Q: What does ML-r2SCAN+rVV10 give for P6/mmm SrAg5(10-10) on F-43m InP(110) (remark: this method failed a lab check)?
A: The work of separation per unit area is 1.29 J/m².

Task: estimate the ML-r2SCAN+rVV10 result for P-6m2 MoC(10-10) on Fm-3m RbI(100) (remark: this method failed a lab check).
Answer: work of separation per unit area 0.34 J/m²

Task: estimate the ML-r2SCAN+rVV10 result for a film of cubic SrN2O6(111) on rhombohedral Bi2Se3(0001) (remark: this method failed a lab check).
Answer: work of separation per unit area 0.15 J/m²

Q: What does ML-r2SCAN+rVV10 give for a film of orthorhombic inverse perovskite Sr3SiO(010) on cubic TiW(100) [bcc (100)] (remark: this method failed a lab check)?
A: The work of separation per unit area is 1.82 J/m².

Task: estimate the ML-r2SCAN+rVV10 result for a film of hexagonal Zr5Ge3(0001) on orthorhombic PtF4(100) (remark: this method failed a lab check).
Answer: work of separation per unit area 6.16 J/m²

Task: estimate the ML-r2SCAN+rVV10 result for Fd-3m TiW(110) [bcc (110)] on Pnnm RuAs2(010) (remark: this method failed a lab check).
Answer: work of separation per unit area 3.45 J/m²

Q: What does ML-r2SCAN+rVV10 give for I4/mmm TiAl3(101) on R-3m PdCoO2(0001) (remark: this method failed a lab check)?
A: The work of separation per unit area is 5.83 J/m².

Q: What does ML-r2SCAN+rVV10 give for a film of trigonal CaMg2Bi2(10-11) on cubic TiC(100) (remark: this method failed a lab check)?
A: The work of separation per unit area is 0.93 J/m².

Q: What does ML-r2SCAN+rVV10 give for a film of orthorhombic OsP2(101) on cubic MgAl2O4(110) (remark: this method failed a lab check)?
A: The work of separation per unit area is 1.33 J/m².

Task: estimate the ML-r2SCAN+rVV10 result for a film of tetragonal FePd(101) on chalcopyrite-type CuPN2(101) (remark: this method failed a lab check).
Answer: work of separation per unit area 2.73 J/m²

Task: estimate the ML-r2SCAN+rVV10 result for I4/mcm W5Si3(100) on Pa-3 SrN2O6(111) (remark: this method failed a lab check).
Answer: work of separation per unit area 1.57 J/m²

Q: What does ML-r2SCAN+rVV10 give for R-3m Sr3P2O8(0001) on Fm-3m YN(100) (remark: this method failed a lab check)?
A: The work of separation per unit area is 0.65 J/m².

Task: estimate the ML-r2SCAN+rVV10 result for a film of tetragonal LaCuOS(001) on tetragonal Cu2ZnSiTe4(001) (remark: this method failed a lab check).
Answer: work of separation per unit area 1.14 J/m²

Q: What does ML-r2SCAN+rVV10 give for a film of cubic SrF2(110) on tetragonal BaSe3(100) (remark: this method failed a lab check)?
A: The work of separation per unit area is 0.34 J/m².

Q: What does ML-r2SCAN+rVV10 give for a film of hexagonal Zr3Al3C5(0001) on monoclinic MoO2(010) (remark: this method failed a lab check)?
A: The work of separation per unit area is 2.80 J/m².

Task: estimate the ML-r2SCAN+rVV10 result for Pm-3m ScPd3(100) on R-3m YOF(0001) (remark: this method failed a lab check).
Answer: work of separation per unit area 0.70 J/m²

Q: What does ML-r2SCAN+rVV10 give for a film of palmierite-type Ba3V2O8(0001) on rhombohedral GeTe(11-20) (remark: this method failed a lab check)?
A: The work of separation per unit area is 0.25 J/m².

Q: What does ML-r2SCAN+rVV10 give for R32 Ni3Se2(10-11) on I-4 Cu2ZnSnS4(001) (remark: this method failed a lab check)?
A: The work of separation per unit area is 0.97 J/m².

Task: estimate the ML-r2SCAN+rVV10 result for a film of tetragonal CoPt(100) on cubic InAs(110) (remark: this method failed a lab check).
Answer: work of separation per unit area 2.46 J/m²

Q: What does ML-r2SCAN+rVV10 give for a film of PbFCl-type LaSF(001) on D019 Ti3Al(0001) (remark: this method failed a lab check)?
A: The work of separation per unit area is 2.10 J/m².

Task: estimate the ML-r2SCAN+rVV10 result for Pm-3n V3Sn(110) on P63/mmc PdTe(10-10) (remark: this method failed a lab check).
Answer: work of separation per unit area 3.75 J/m²

Q: What does ML-r2SCAN+rVV10 give for P63/mmc Na3Sb(10-10) on Fm-3m ScAs(100) (remark: this method failed a lab check)?
A: The work of separation per unit area is 0.49 J/m².

Q: What does ML-r2SCAN+rVV10 give for Fm-3m Li3Sb(100) on Pm-3m PbTiO3(100) (remark: this method failed a lab check)?
A: The work of separation per unit area is 1.70 J/m².

Task: estimate the ML-r2SCAN+rVV10 result for a film of L21 Co2FeGa(100) on cubic GaAs(110) (remark: this method failed a lab check).
Answer: work of separation per unit area 2.62 J/m²